# Estimates from a network trained on simulations for known or invented materials (not simulated directly)

At the ML-r²SCAN+U level, CrRu3(PO4)4 (Pm) shows a heat of formation of -2.00 eV per atom.

At the ML-r²SCAN+rVV10 with HSE06 band edges level, the interface between Rh(111) and LaPO4(001) (monazite type) shows an Ec − EF at the interface of 3.67 eV.

According to ML-r2SCAN, rhombohedral Mg28Mn7Nb3In8 (R-3m) has a B0 of 52 GPa.

At the ML-r²SCAN+U level, tetragonal MgCoBO4 (P4_122) shows a hole effective mass of 6.8 m_0.

According to ML-r²SCAN with HSE06 band edges, a Fe-on-Zr substitution (Fe_Zr) in rhombohedral MgZrN2 (R-3m) (remark: further charges may be stable) has a (0/1−) acceptor level above the valence band of 0.84 eV.

At the ML-r²SCAN+rVV10 level, a two-layer CoSb2O3I2 slab (remark: this method failed a lab check) shows a W_sep of 0.248 J/m2.

At the ML-r²SCAN+U level, rhombohedral ZnHfO3(0001) surface (R-3) shows an ionisation energy of 6.82 eV.

At the ML-r²SCAN+rVV10 level, Y3NCa2 (C2/m) shows a Drude plasma frequency of 1.74 eV.

According to ML-r²SCAN+rVV10, the interface between Pd(001) and CaSnO3(001) (orthorhombic perovskite type) (remark: this method failed a lab check) has an ideal work of separation of 1.64 J/m2.

According to ML-r2SCAN, monoclinic In6Ge2Bi (C2/c) has a heat of formation of 0.07 eV per atom.

According to ML-r2SCAN, Mg(AuF4)F (C2/c) has a r2SCAN-calculated ε_inf of 2.48.

According to ML-HSE06, hexagonal NiCr4S8 (P6_3/mmc) has an estimated VBM–CBM gap of 0.00 eV.

According to ML-r²SCAN with hybrid band edges, amorphous Al0.7Si0.3O1.2N0.3 on a Ge substrate (remark: a learned potential made the glass; this method failed a lab check) has a conduction-band offset ΔEc (barrier for electrons) of 2.99 eV.

At the ML-r2SCAN level, monoclinic Mg3Se2Po (Cc) shows an average lattice thermal conductivity κL at 300 K without isotope scattering (Boltzmann transport equation, r2SCAN) of 6.0 W/(m K).

At the ML-r2SCAN level, monoclinic ordered Sr0.5Ca0.5O2 (C2/m) shows a static relative permittivity of 11.1.

At the ML-r2SCAN level, orthorhombic RbCu2Ga3O6 (Pnma) shows an average lattice thermal conductivity κL at 300 K without isotope scattering (Boltzmann transport equation, r2SCAN) of 5.0 W/(m K).